| formula | theory | specific interface energy γi [J m-2] |
|---|---|---|
| PdCoO₂/Si(111) stack | ML-DFT (r2SCAN) | -5.09 |
| NbAl₃/O-terminated diamond(001) stack | ML-DFT (r2SCAN) | -3.72 |
| La₅Si₃/diamond(001) stack | ML-DFT (r2SCAN) | 3.43 |
| Rh₃Se₈/6H-SiC(000-1) stack | ML-DFT (r2SCAN) | 1.40 |
| WGe₂/Si(110) stack, with Se segregation | ML-DFT (r2SCAN) | 0.92 |
| MoRh₃/CdS(0001) stack | ML-DFT (r2SCAN) | 0.99 |
| Ho/ZnO(0001) stack | ML-DFT (r2SCAN) | -7.10 |
| ScB12 on CdZnTe2(110) | ML-DFT (r2SCAN) | 1.70 |
| RhIn on ZnO(10-10) | ML-DFT (r2SCAN) | 1.14 |
| Rh₂P/4H-SiC(0001) stack | ML-DFT (r2SCAN) | 1.48 |
| Gd3Si5 on SiGe(110) | ML-DFT (r2SCAN) | 0.66 |
| LaS/β-Ga₂O₃(010) stack | ML-DFT (r2SCAN) | -0.68 |
| CoSi₂/GaSb(001) stack | ML-DFT (r2SCAN) | 1.43 |
| Er3Si5 on α-Ga2O3(11-20) | ML-DFT (r2SCAN) | -4.61 |
| Mg₂Cu/AlGaN₂(0001) stack | ML-DFT (r2SCAN) | 0.62 |
| GdSi₂/AlGaAs₂(001) stack | ML-DFT (r2SCAN) | -0.40 |
| LaRu₂/AlGaSb₂(110) stack | ML-DFT (r2SCAN) | -1.00 |
| ZrGa on InGaP2(110) | ML-DFT (r2SCAN) | -0.11 |
| HfB2 on Si(001), with segregated Ti | ML-DFT (r2SCAN) | 1.72 |
| AuSn/AlN(10-10) stack | ML-DFT (r2SCAN) | 1.89 |
| Ca₅Si₃/β-Ga₂O₃(-201) stack | ML-DFT (r2SCAN) | -3.49 |
| ScCo/c-BN(110) stack | ML-DFT (r2SCAN) | 2.72 |
| Cr₃Ge/InAlP₂(001) stack | ML-DFT (r2SCAN) | 1.41 |
| TaSi₂/β-Ga₂O₃(-201) stack | ML-DFT (r2SCAN) | 0.18 |
| VN/SiGe(110) stack | ML-DFT (r2SCAN) | 0.96 |
| Nb/GaSb(001) stack | ML-DFT (r2SCAN) | 0.48 |
| VIr/CdS(000-1) stack | ML-DFT (r2SCAN) | 0.83 |
| ZrC/diamond(001) stack | ML-DFT (r2SCAN) | 4.44 |
| ZrB2 on c-BN(110) | ML-DFT (r2SCAN) | 4.19 |
| VCo₂Ga/Cd₂SeTe(001) stack | ML-DFT (r2SCAN) | 1.47 |
| Be₅Au/AlN(10-10) stack | ML-DFT (r2SCAN) | 1.53 |
| Ir/3C-SiC(001) stack | ML-DFT (r2SCAN) | 1.08 |